These calculated values have been blurred a little, so none is exact.

Modelling Mn in place of Al or Ga at the interface of Al0.5Ga0.5As on GaAs(001) (1.56×10¹⁴ per cm²) with approximate DFT-HSE06, one finds that the bulk-to-interface segregation energy ΔE_seg (Al0.5Ga0.5As bulk reference) is about -0.1 eV.
Approximate DFT-r2SCAN bulk-to-interface segregation energy ΔE_seg (GaN bulk reference) for interfacial N-site P in the Al0.25Ga0.75N/GaN(0001) heterostructure (impurity sheet density 0.71×10¹⁴ cm⁻²): 0.03 eV.
The approximate DFT-r2SCAN result for the segregation energy relative to bulk silicon of boron occupying Ge or Si lattice sites at the interface of Si0.5Ge0.5 on (110)-oriented silicon (impurity sheet density 1.19×10¹⁴ cm⁻²) (remark: the alloy is an ordered stand-in) is -0.3 eV.
This section concerns Cl_i at the In0.5Ga0.5As/InP(001) heterointerface (impurity sheet density 1.43×10¹⁴ cm⁻²) (remark: a nearly equal site gives another shift), whose bulk-to-interface segregation energy ΔE_seg (In0.5Ga0.5As bulk reference) in approximate DFT-HSE06 is about 0.2 eV.
For the bulk-to-interface segregation energy ΔE_seg (Si0.75Ge0.25 bulk reference) of selenium occupying Ge or Si lattice sites at the interface of Si0.75Ge0.25 on (110)-oriented silicon (impurity sheet density 1.19×10¹⁴ cm⁻²) (remark: the alloy is an ordered stand-in), approximate DFT-HSE06 yields 0.0 eV.
Applied to substitutional Ge on the Al or Ga site at the Al0.5Ga0.5As/GaAs(001) heterointerface (impurity sheet density 0.78×10¹⁴ cm⁻²), approximate DFT-r2SCAN gives the bulk-to-interface segregation energy ΔE_seg (GaAs bulk reference) as about -0.08 eV.
Within the approximate DFT-r2SCAN approximation, the bulk-to-interface segregation energy ΔE_seg (Si0.5Ge0.5 bulk reference) for Sb in place of Ge or Si at the interface of Si0.5Ge0.5 on Si(111) (1.95×10¹⁴ per cm²) (remark: the alloy is an ordered stand-in) takes the value -0.07 eV.
The predicted bulk-to-interface segregation energy ΔE_seg (Al0.25Ga0.75As bulk reference) for substitutional Sc on the Al or Ga site at the Al0.25Ga0.75As/GaAs(001) heterointerface (impurity sheet density 0.78×10¹⁴ cm⁻²), using approximate DFT-r2SCAN, is 0.0 eV.
Note on F_i at the AlAs/GaAs(001) heterointerface (impurity sheet density 0.78×10¹⁴ cm⁻²): bulk-to-interface segregation energy ΔE_seg (AlAs bulk reference) with approximate DFT-r2SCAN is about -0.2 eV.
The approximate DFT-HSE06 bulk-to-interface segregation energy ΔE_seg (GaAs bulk reference) for Li as an interstitial at the interface of GaAs on Ge(110) (1.46×10¹⁴ per cm²) is about -0.07 eV.
The entry for an interstitial Cu atom at the Si0.5Ge0.5-on-Si(001) interface (impurity sheet density 1.69×10¹⁴ cm⁻²) (remark: another sort of site lies lower; the alloy is an ordered stand-in) records the approximate DFT-HSE06 bulk-to-interface segregation energy ΔE_seg (Si0.5Ge0.5 bulk reference) as about -0.23 eV.
We consider substitutional Te on the As or P site at the In0.5Ga0.5As/InP(001) heterointerface (impurity sheet density 1.43×10¹⁴ cm⁻²), for which the approximate DFT-HSE06 bulk-to-interface segregation energy ΔE_seg (InP bulk reference) is -0.13 eV.
